crystal & space group & theory & effective hole mass [m_0] \\
\hline
ZnSO4·H2O & C2/c & ML-r²SCAN & 2.88 \\
Ag$_3$SnF$_7$ & Cm & ML-r²SCAN & 13.1 \\
double perovskite Cs$_2$NaInF$_6$ & - & ML-r²SCAN & 9.3 \\
KPt$_2$CuO$_4$ & Cmc2$_1$ & ML-r²SCAN & 1.80 \\
Rb$_2$NaPO$_4$ & P2$_1$3 & ML-r²SCAN & 20.1 \\
Cs$_2$InBr$_5$ & P4/mmm & ML-r2SCAN+rVV10 & 1.82 \\
NH$_4$KScAs$_2$O$_7$·3H$_2$O & Cc & ML-r2SCAN+U & 20.4 \\
CdFe$_3$Br$_9$Cl$_2$ & P3 & ML-r2SCAN+U & 6.2 \\
C$_7$H$_7$N$_3$O$_6$ & P-1 & ML-r2SCAN+rVV10 & 8.6 \\
CaGa$_2$B$_2$O$_7$ & Cmcm & ML-r²SCAN & 4.1 \\
KCrVBr$_6$ & P-31c & ML-r2SCAN+U+rVV10 & 14.6 \\
KAgH$_2$ & P-1 & ML-r²SCAN & 1.10 \\
PbGe$_2$I$_6$ & R-3 & ML-r2SCAN+rVV10 & 1.47 \\
Cs6CdF8 & P-3m1 & ML-r²SCAN & 10.8 \\
ZnPdF$_4$ & I-4m2 & ML-r²SCAN & 4.3 \\
Hf$_8$ZrGe$_7$Pd$_8$ & P2$_1$ & ML-r²SCAN & 1.29 \\